In place of calculations or measurements, all entries below give a machine-learned model's estimate of what the named method would yield. Some random noise has been added.

Using surrogate HSE06, we find that the binding energy (positive if they attract) (between neutral defects) for Bi on O's site next to interstitial Hf in MgO (Fm-3m) is 6.51 eV.
Using surrogate r2SCAN, we find that the interfacial dopant segregation energy for an interface between Ga and Si(111) containing Sc at an interstitial site (remark: an idealized interface) is -2.54 eV.
With the surrogate HSE06 functional, the association energy (> 0 is attractive) for neutral pair from neutral constituents for the Znᵢ–Nbᵢ pair in 3C-SiC (F4̄3m, cubic) works out to about 1.5 eV.
Surrogate HSE06 pairing energy for neutral defects (energy released on pairing) for a Na–Ag defect pair (Na_Ga–Ag_i) in wurtzite GaN: 5.3 eV.
Based on surrogate r2SCAN, the best-site segregation energy for one Cr atom in an interstitial position at the Ge(111) face beneath a layer of Ni2Si (Co2Si type) (remark: an idealized interface) is estimated at about -2.4 eV.
We report the surrogate r2SCAN interfacial segregation energy for the Mn_i defect located at the SiGe(110)/Mo3Si (A15) boundary (remark: an idealized interface) as -2.36 eV.
The table lists the surrogate r2SCAN segregation energy per dopant atom for the Pd interstitial at the plane of contact between W (bcc) and Si(111) (remark: an idealized interface) as -1.6 eV.
Turning to an extra Ta atom between lattice sites trapped by a monovacancy with two Sn substituted in its first shell in diamond cubic Si (Fd-3m) (remark: all defects neutral), the surrogate HSE06 incremental interstitial binding energy amounts to 2.0 eV.
The segregation energy (dopant energy at the best interface site minus that inside the semiconductor) that surrogate r2SCAN assigns to an extra Cl atom between lattice sites in the interfacial region of Ca5Ge3 (relaxed from COD 1525750)/SiGe(100) (remark: an idealized interface) is -5.1 eV.
Modelling the complex formed when one Al atom in an interstitial position joins a vacancy whose nearest neighbours include three C in diamond-cubic germanium (Fd-3m) with surrogate HSE06, one finds that the interstitial binding energy (relative to the existing neutral cluster and a distant neutral interstitial, positive if bound) is about 6.3 eV.
Here the overall cluster binding energy (all species neutral, positive when more stable than the fully separated parts) for a single C3TeV defect in diamond cubic Si (Fd-3m) is given by surrogate HSE06 as 4.51 eV.
Surrogate r2SCAN predicts the segregation energy (best interface site versus semiconductor bulk, negative values favour pile-up) for the Al0.6Si0.4O1.7/Si(100) interface with the Na interstitial (remark: an idealized interface; a learned potential made the glass) to be about -3.3 eV.
For a pair made of an interstitial niobium atom and an interstitial hafnium atom (Nb(i)–Hf(i)) in 4H-silicon carbide, surrogate HSE06 gives the pair binding energy for neutral pair from neutral constituents (> 0 is attractive) as about 3.3 eV.
Within the surrogate HSE06 approximation, the binding energy (positive if they attract) (between neutral defects) for the Ag–Li complex (Ag(Si)–Li(Si)) in zinc-blende SiGe (ordered alloy structure) takes the value about 0.6 eV.
Note on one Nb atom in an interstitial position in the interfacial region of Yb3Ge5/Si(111) (remark: an idealized interface): best-site segregation energy with surrogate r2SCAN is about -0.7 eV.
